Estimated by a model fitted to DFT

Task: estimate the estimated r²SCAN+rVV10 result for tetragonal BaTiO<sub>3</sub> (110) on tetragonal Cu<sub>2</sub>ZnGeSe<sub>4</sub> (001).
Answer: separation work 0.69 J/m^2

Task: estimate the estimated r²SCAN+rVV10 result for cubic CdTe (111)B on trigonal CaMg<sub>2</sub>N<sub>2</sub> (0001).
Answer: separation work 0.8 J/m^2

Task: estimate the estimated r²SCAN+rVV10 result for hexagonal TaB<sub>2</sub> (10-12) on tetragonal AgInS<sub>2</sub> (101) (remark: this method failed a lab check: work of separation).
Answer: separation work 2.6 J/m^2

Q: What does estimated r²SCAN+rVV10 give for Cu(111) on Ta-ended Ta2N(10−11) (ε-Fe2N structure) (remark: this method has passed no lab check, and failed one on pairs that react)?
A: The ideal work of separation (W<sub>sep</sub>) is 3.89 J/m^2.

Task: estimate the estimated r²SCAN+rVV10 result for Fm-3m BaF2(111) on R-3m B(10-11).
Answer: separation work 1.7 J/m^2

Task: estimate the estimated r²SCAN+rVV10 result for hexagonal Ru<sub>7</sub>B<sub>3</sub> (11-20) on D88 Ti<sub>5</sub>Si<sub>3</sub> (10-10).
Answer: separation work 5.68 J/m^2

Task: estimate the estimated r²SCAN+rVV10 result for tetragonal Ni<sub>3</sub>P (100) on monoclinic Co<sub>2</sub>Al<sub>9</sub> (001).
Answer: separation work 3.43 J/m^2

Task: estimate the estimated r²SCAN+rVV10 result for cubic AlAs (110) on orthorhombic Sr<sub>2</sub>PdO<sub>3</sub> (001).
Answer: separation work 0.92 J/m^2

Task: estimate the estimated r²SCAN+rVV10 result for Pbca PdS2(001) on I4/mmm Sr2TiO4(001).
Answer: separation work 0.56 J/m^2

Q: What does estimated r²SCAN+rVV10 give for R-3m PtCoO2(0001) on I4/mmm BaO2(110) (remark: this method failed a lab check: work of separation)?
A: The separation work is 1.88 J/m^2.

Q: What does estimated r²SCAN+rVV10 give for orthorhombic RuGa<sub>2</sub> (001) on t-HfO<sub>2</sub> (101)?
A: The separation work is 1.09 J/m^2.

Q: What does estimated r²SCAN+rVV10 give for hexagonal Sr (10-11) on face-centered cubic Pt (111)?
A: The separation work is 3.08 J/m^2.

Q: What does estimated r²SCAN+rVV10 give for cubic SrPd<sub>2</sub> (100) on full-Heusler Co<sub>2</sub>FeAl (100)?
A: The separation work is 3.07 J/m^2.

Q: What does estimated r²SCAN+rVV10 give for orthorhombic TiSi (110) on hexagonal Mg (10-11)?
A: The separation work is 1.78 J/m^2.

Q: What does estimated r²SCAN+rVV10 give for the interface between V (110) and Ta-terminated TaN (10−11) (tungsten carbide type) (remark: this method has passed no lab check, and failed one on pairs that react)?
A: The ideal work of separation (W<sub>sep</sub>) is 4.71 J/m^2.

Task: estimate the estimated r²SCAN+rVV10 result for Ru(0001) on GeO2(101) (rutile structure) (remark: this method failed a lab check: a work of adhesion's change between two substrates).
Answer: ideal work of separation (W<sub>sep</sub>) 2.09 J/m^2